Values estimated by a neural network for possibly hypothetical materials.

Task: estimate the ML-r²SCAN result for the a-HfO2–crystalline CaZr interface, interfacial oxygen 7 nm⁻² (remark: a learned potential made the glass; this method failed a lab check).
Answer: effective gate work function φ_m,eff 3.31 eV

Q: What does ML-r²SCAN give for the (001) facet of RbLiO (rubidium lithium oxide) (Cmce, No. 64)?
A: The ionization potential is 1.85 eV.

Q: What does ML-r²SCAN give for W2Rh4Co6GaTi11 (P1, No. 1)?
A: The predicted E_g is 0.00 eV.

Q: What does ML-r2SCAN+rVV10 give for Zn2MgSe2S (P1, No. 1)?
A: The elastic shear modulus is 25.2 GPa.

Task: estimate the ML-r2SCAN with HSE06's shift result for amorphous Ti84Hf16 oxynitride with 57% N (remark: a learned potential made the glass; this method failed a lab check).
Answer: predicted optical band gap E_g from the Tauc plot 2.86 eV

Task: estimate the ML-r2SCAN+rVV10 with HSE06 band edges result for the cubic SrO(100)/hexagonal GaS(0001) interface.
Answer: valence band offset ΔE_v (positive if lower in GaS) 0.95 eV

Q: What does ML-r2SCAN+U+rVV10 give for the (11-1) surface of Ba3CuNb2O9 (C2/m)?
A: The ionization potential is 4.89 eV.

Q: What does ML-r²SCAN give for Sr2Cu4Si14SnP34 (P3) (remark: without LO-TO splitting)?
A: The ω_max(Γ) is 538 cm⁻¹.